Surrogate-model predictions

Within ML-r2SCAN+rVV10, cubic SrTl (100) with an orthorhombic Co$_{2}$Si (100) overlayer is found to have a separation work of 2.5 J/m2.
Fd-3m Bi2Sn2O7(110) on Fd-3m C(110) was studied in ML-r2SCAN+rVV10, where its separation work equals 1.7 J/m2.
β-CdUO$_{4}$ (010) with a cubic Co$_{2}$MnSi (111) overlayer was studied in ML-r2SCAN+rVV10 (remark: this method failed a lab check: work of separation), where its separation work equals 2 J/m2.
Within ML-r2SCAN+rVV10, cuprite Cu$_{2}$O (111) with a cubic NdSe (100) overlayer (remark: this method failed a lab check: work of separation) is found to have a separation work of 2 J/m2.
Within ML-r2SCAN+rVV10, trigonal Sm$_{2}$O$_{2}$Se (01$\bar{1}$1) with a tetragonal Sr$_{2}$TiO$_{4}$ (001) overlayer is found to have a separation work of 0.9 J/m2.
Within ML-r2SCAN+rVV10, hexagonal ZnS (0001)A [4H polytype] with a tetragonal CoPt (001) overlayer (remark: this method failed a lab check: work of separation) is found to have a separation work of 1.9 J/m2.
Within ML-r2SCAN+rVV10, rock-salt MgO (100) with an orthorhombic PdGe (011) overlayer (remark: this method failed a lab check: work of separation) is found to have a separation work of 0.6 J/m2.
Sr(111) on TaSi2(0001) (C40 structure) was studied in ML-r2SCAN+rVV10 (remark: this method has passed no lab check, and failed one on pairs that react), where its ideal work of separation (W$_{sep}$) equals 1.9 J/m2.
Cmcm ZrSi2(010) on Fd-3m MgSc2S4(110) was studied in ML-r2SCAN+rVV10 (remark: this method failed a lab check: work of separation), where its separation work equals 1.6 J/m2.
hexagonal SrAgP (10$\bar{1}$4) with a δ-NbN (100) overlayer was studied in ML-r2SCAN+rVV10 (remark: this method failed a lab check: work of separation), where its separation work equals 1 J/m2.
Within ML-r2SCAN+rVV10, rhombohedral Ba$_{3}$Nb$_{2}$O$_{8}$ (01$\bar{1}$2) with a tetragonal Sn (100) overlayer (remark: this method failed a lab check: work of separation) is found to have a separation work of 0.5 J/m2.
tetragonal NbP (001) with a fcc Pb (100) overlayer was studied in ML-r2SCAN+rVV10, where its separation work equals 2.5 J/m2.
Within ML-r2SCAN+rVV10, cubic Cs$_{2}$PbCl$_{6}$ (111) with a fcc Cu (111) overlayer (remark: this method failed a lab check: work of separation) is found to have a separation work of 1.3 J/m2.
cubic OsSi (100) with a tetragonal PrOI (001) overlayer was studied in ML-r2SCAN+rVV10, where its separation work equals 0.6 J/m2.
orthorhombic Nb$_{3}$B$_{4}$ (001) with an orthorhombic IrGe (001) overlayer was studied in ML-r2SCAN+rVV10, where its separation work equals 3.9 J/m2.
Within ML-r2SCAN+rVV10, monoclinic Pt$_{3}$Si (11$\bar{1}$) with a L12 ScRh$_{3}$ (111) overlayer is found to have a separation work of 4.4 J/m2.